# Estimates from a network trained on simulations (not first-principles results)

We ran ML-r²SCAN on $\mathrm{Va_{B}}^{×}$ in BiZr$_4$B (P2/m, No. 10) (boron chemical potential at its upper limit) and found that its defect formation enthalpy ΔH$_f$ is 1.88 eV.

When interstitial K in KBa4As3O (I4/mcm) is calculated with ML-r2SCAN+rVV10 with HSE06 band edges (remark: further charges may be stable), the (+1/0) charge transition level above the VBM is 1.65 eV.

We ran ML-r2SCAN+rVV10 with HSE06 band edges on $\mathrm{Br_{Se}}$ in Zn$_3$Mg$_2$Se$_5$ (Pm$\bar{3}$n, No. 223) (under the most favorable growth conditions for the defect) (remark: further charges may be stable) and found that its formation energy ΔE$_f$ with the Fermi level at the center of the bandgap is 0.09 eV.

We ran ML-r²SCAN on 6H-SiC(000$\bar{1}$) with a Ti$_2$Ga overlayer and found that its interface energy per unit area is 1.12 J/m2.

We ran ML-HSE06 with spin–orbit coupling on the Hg$_{0.6875}$Mg$_{0.3125}$S/AlAs interface on a (001) GaAs substrate (remark: this method failed a lab check) and found that its valence-band edge of Hg$_{0.6875}$Mg$_{0.3125}$S above that of AlAs is -0.52 eV.

We ran ML-HSE06 on a learned potential's paths on vacancy-mediated Te self-diffusion in Cd$_4$TeSe$_3$ (Pmm2, No. 25) (ion charge: 1, path: the easiest) and found that its migration energy is 1.25 eV.

We ran ML-r2SCAN+rVV10 on Sr$_6$Ge$_2$Te$_{13}$Pb$_5$ (P4/mbm, No. 127) and found that its static dielectric constant κ is 64.0.

When GaPO$_4$ (P321, No. 150) (temperature: 300) is calculated with ML-r²SCAN, the κ$_L$ (avg., isotopically pure, 300 K, r2SCAN-BTE) is 2.71 W/m·K.

We ran ML-r²SCAN on a (10$\bar{1}$2)-oriented Co$_3$CrZr$_{16}$N$_8$ surface (P6$_3$mc, No. 186) and found that its vacuum work function is 3.34 eV.

We ran ML-r²SCAN on a (101)-oriented V$_4$TiSi$_3$ surface (I4/mcm, No. 140) and found that its vacuum work function is 4.13 eV.

We ran ML-r2SCAN+U on GaB$_6$O$_3$F$_{18}$ (P1, No. 1) (calculated at 300 K) and found that its isotope-pure lattice thermal conductivity (LTC) is 0.94 W/m·K.

When 1L-ZrNCl supported on Sb(0001) is calculated with ML-r2SCAN+rVV10, the work of separation without relaxation is 0.20 J/m2.

When Be2Ge3O8 (Pmn21) is calculated with ML-DD-r2SCANH with spin-orbit coupling, the predicted band gap E$_g$ is 6.13 eV.

When Sb(0001) on Al-ended Ti2AlN(0001) (211 MAX structure) is calculated with ML-r2SCAN+rVV10 (remark: this method failed a lab check), the interface separation energy is 0.83 J/m2.

We ran ML-r2SCAN+rVV10 on SnCl2 (Pnma) and found that its G is 9.6 GPa.

When SnGe$_4$Se$_5$ (C2/m, No. 12) is calculated with ML-r²SCAN, the heat of formation is -0.19 eV/atom.

When Al$_{20}$NbHfBa (Fd$\bar{3}$m, No. 227) is calculated with ML-r²SCAN, the predicted band gap E$_g$ is 0.00 eV.

We ran an ML model of a learned potential on melt-quenched amorphous Si$_{18}$As$_6$Se$_{76}$ (at.%) and found that its density is 3.54 g/cm3.

When melt-quenched amorphous (MgO)$_{0.639}$(Nb$_2$O$_5$)$_{0.238}$(Al$_2$O$_3$)$_{0.122}$ is calculated with ML-r²SCAN (remark: a learned potential made the glass), the ε(0) is 15.0.

We ran ML-HSE06 with spin–orbit coupling on the MgS$_{0.3125}$Se$_{0.6875}$/In$_{0.1875}$Al$_{0.4375}$Ga$_{0.375}$P interface on a (001) GaAs substrate (remark: this method failed a lab check) and found that its valence-band edge of MgS$_{0.3125}$Se$_{0.6875}$ above that of In$_{0.1875}$Al$_{0.4375}$Ga$_{0.375}$P is -1.34 eV.

We ran ML-r²SCAN on Mn in dilute solid solution in fcc Au and found that its dissolution energy from the elemental solute is -0.88 eV.

We ran ML-r2SCAN+rVV10 on a (0001)-oriented Fe$_3$LaBa$_{12}$O$_{16}$ surface (P$\bar{3}$, No. 147) and found that its vacuum work function is 2.46 eV.

We ran ML-r²SCAN on iodosodalite (Al$_3$Na$_4$Si$_3$O$_{12}$I) (remark: without LO-TO splitting) and found that its maximum zone-center phonon frequency (no LO-TO splitting) is 1089 1/cm.

When Sn$_{26}$H$_{28}$PdN$_6$O$_8$ (P$\bar{1}$, No. 2) is calculated with ML-r2SCAN+rVV10, the electron effective mass is 1.44 m₀.